Estimated by a model fitted to DFT

At the ML-r2SCAN+rVV10 level, I41/amd YSi2(101) on P-6m2 GaSe(0001) (remark: this method failed a lab check: work of separation) shows a work of separation of 0.61 J/m².

According to ML-r2SCAN+rVV10, the interface between Re(0001) and HfSi(210) (FeB structure) (remark: this method has passed no lab check, and failed one on pairs that react) has a work of separation of 4.3 J/m².

At the ML-r2SCAN+rVV10 level, cubic ScAl₃(100)/cubic FeRh(110) shows a work of separation of 3.62 J/m².

According to ML-r2SCAN+rVV10, orthorhombic Zn₂PN₃(100)/orthorhombic SrCaSi(001) has a work of separation of 1.46 J/m².

According to ML-r2SCAN+rVV10, cubic HfB₁₂(111)/orthorhombic BaPd(010) has a work of separation of 2.02 J/m².

According to ML-r2SCAN+rVV10, tetragonal Mo₂N(001)/hexagonal VP(101̄0) has a work of separation of 3 J/m².

According to ML-r2SCAN+rVV10, I41md TaAs(001) on Fm-3m NbN(100) has a work of separation of 2.66 J/m².

At the ML-r2SCAN+rVV10 level, cubic CoSi₂(110)/cubic La₂Zr₂O₇(110) (remark: this method failed a lab check: work of separation) shows a work of separation of 1.06 J/m².

At the ML-r2SCAN+rVV10 level, P63/mmc PdTe(0001) on Ama2 Sr2GeSe4(010) (remark: this method failed a lab check: work of separation) shows a work of separation of 0.79 J/m².

According to ML-r2SCAN+rVV10, hexagonal Lu(101̄1)/hexagonal InN(0001)A (remark: this method failed a lab check: work of separation) has a work of separation of 4.02 J/m².

At the ML-r2SCAN+rVV10 level, Pm-3m NiAl(111) on P63mc CuI(10-10) (remark: this method failed a lab check: work of separation) shows a work of separation of 1.7 J/m².

At the ML-r2SCAN+rVV10 level, Amm2 BaTiO3(010) on Pnnm FeAs2(010) shows a work of separation of 0.55 J/m².